Ti2InCoIr3Au (Cmmm) by ML-HSE06 → predicted bandgap energy 0.00 eV
Mg2FeAl3O8 (Imm2) by ML-HSE06 → predicted bandgap energy 3.77 eV
orthorhombic In3Ir2Zr2Y (Amm2) by ML-HSE06 → predicted bandgap energy 0.00 eV
triclinic AuInTlNa5S6 (P-1) by ML-HSE06 → predicted bandgap energy 2.41 eV